# Properties predicted by machine learning for possibly hypothetical materials

We ran ML-r²SCAN+rVV10 on C22H28N4O6 (P-1, No. 2) and found that its conduction-band effective mass is 6.6 m_0.
We ran ML-r²SCAN+rVV10 with HSE06 band edges on MgWO4 (010) (wolframite structure) covered by Ta (110) and found that its n-type SBH is 0.48 eV.
When ordered LaGa0.5Al1.5 (Pmm2, No. 25) is calculated with ML-DFT-r2SCAN, the resistivity ρ at 300 K is 45.5 μΩ·cm.
We ran ML-DFT-r2SCAN on a-Zn34.5Al6.9Sn4.6O54 (remark: a learned potential made the glass) and found that its static relative permittivity is 12.3.